Learned estimates of DFT results for possibly hypothetical materials:

[ML-PBEsol] Ir1 Rh4 Zr1 in F-43m, (110) surface: electron work function = 4.5 eV
[ML-DD-RSH-CAM] Pd3 Se8 Ta2 in Pbam, interstitial H (H_i) (remark: further charges may be stable): E(0/-) - E_VBM = 1.1 eV
[ML-r2SCAN] Ga1 Ir3 U2 in P63/mmc: G = 73 GPa
[ML-r2SCAN+rVV10] elemental bismuth (Bi) in C2/m, dilute Sn solute: solution enthalpy referenced to the pure solute element = 0.2 eV
[ML-r2SCAN+rVV10] Ca4Fe12Pb4S5O15 in P4/mbm, temperature: 300: r2SCAN-BTE orientationally averaged lattice thermal conductivity at 300 K in the isotopically pure limit = 1.6 W/m·K
[ML-r2SCAN+rVV10] Mo1 N1 P1 S4 in P4/n: G = 15 GPa
[ML-r2SCAN] amorphous Na53Si26Pb21 oxynitride with 28% N (remark: a learned potential made the glass): static relative permittivity εr = 11
[ML-r2SCAN] Ta3In on amorphous Al2O3 (remark: a learned potential made the glass; this method failed a lab check): effective metal work function = 4.0 eV
[ML-r2SCAN+U] ferrous niobate (FeNb2O6) in P42/mnm: direction-averaged coefficient of linear thermal expansion (CLTE) at 300 K = 7 ppm/K
[ML-r2SCAN] amorphous Au29Ge35Te36 (remark: a learned potential made the glass): static relative permittivity εr = 28
[ML-r2SCAN] Y3Ru2Cu in P4/mmm, (115) surface: r2SCAN-calculated adsorption energy E_ads for OH = -2.3 eV
[ML-HSE06+D3] As1 Ga16 P7 Sb8 in P-4m2: predicted energy gap = 1.0 eV
[ML-r2SCAN+U, with HSE06's ε∞] Mn1 O5 P1 in Pna21: static dielectric constant ε0 = 10
[ML-r2SCANh] Ag4ZrSe4 in I-42m: E_form = -0.6 eV atom⁻¹
[ML-r2SCAN+rVV10] Li1 S4 Sc1 Zr1 in Imma, (001) surface, from the bulk band edges: ionization potential (IP) = 6.2 eV
[ML-r2SCAN+rVV10 with HSE06 band edges] ZrS2 monolayer supported on Mo(110) (remark: this method failed a lab check): electron Schottky barrier = 0.6 eV
[ML-r2SCAN+rVV10] In4 Mg1 Se8 Sn1 in R3m: plasma frequency = 1.7 eV
[ML-r2SCAN] Au1 In1 in R-3m, (0001) surface: electron work function = 4.1 eV
[ML-r2SCAN] Al1 Hf2 Pd2 in P4/mbm: G = 55 GPa
[ML-r2SCAN+U] Al1 B2 Co1 O6 in C2/c: predicted energy gap = 2.6 eV
[ML-r2SCAN with HSE06 band edges] lithium metagermanate (Li2GeO3) in Cmc21, Ge antisite on the Li site (Ge_Li), Δμ at the growth limit of lowest defect ΔHf (remark: further charges may be stable): defect formation energy with EF halfway between the VBM and CBM = 1.4 eV
[ML-r2SCAN+rVV10 with HSE06 band edges] P-6m2 WC(10-10) on P63/mmc LaSeF(10-10) (remark: this method failed a lab check): electron Schottky barrier = 1.4 eV
[ML-r2SCAN, quasi-harmonic to first order] Er1 Fe1 Mg2 in Cmcm: direction-averaged linear expansion coefficient αL(300 K) computed with the r2SCAN functional = 15 ppm/K
[ML-HSE06 with spin–orbit coupling] InP0.6875As0.3125/AlSb0.125As0.875 interface, pseudomorphic on AlAs0.25P0.75(110) (remark: this method failed a lab check): conduction band offset (AlAs0.875Sb0.125 relative to InAs0.3125P0.6875) = 0.2 eV
[ML-r2SCAN] silver metagermanate (Ag2GeO3) in P63/mmc, (11-20) surface: surface energy γ = 0.7 J/m2
[ML-HSE06] C3 S4 Sb4 Sn1 Sr2 in P-1: electronic part of the relative permittivity (εel) = 8
[ML-r2SCAN+rVV10 with HSE06 band edges] BiOI monolayer supported on Ca2N (remark: this method failed a lab check): electron Schottky barrier = -0.7 eV
[ML-PBEsol] Pt2 Sc1 Ti1 in C2, (10-1) surface: electron work function = 3.9 eV
[ML-HSE06] Cd2 Ni1 S3 in Imm2: electronic part of the relative permittivity (εel) = 5.8
[ML-r2SCAN] B3 Ba3 Bi1 O9 in R-3: static dielectric constant ε0 = 17
[ML-r2SCAN] O6 Pt1 Rb2 Te1 in Amm2: hole effective mass mh* = 5 mₑ
[ML-r2SCAN+rVV10] ErPSe4 in P-1, (11-1) surface (remark: 4f levels left out): ionization potential (IP) = 6.0 eV